Calculated results with some random noise added

With approximate r2SCAN, we obtain for Ge-site C with an adjacent Ge vacancy [0] in Ge (space group Fd-3m) (diamond-cubic) (remark: The final single points moved r2SCAN's barrier by -0.16 eV, so it depends on the k-points, or on which electronic state a run finds; At the lowest form or the saddle a carrier is only weakly bound, and spreads over much of the supercell) a migration enthalpy (in all three dimensions) of 1.72 eV. Calculations on Pd migration by the vacancy mechanism in CoSi2 (space group Fm-3m) (fluorite-type, on Co's site, paired with a vacancy of Co) with approximate r2SCAN yield a kinetic barrier to long-range diffusion (in all three dimensions) of 2.58 eV.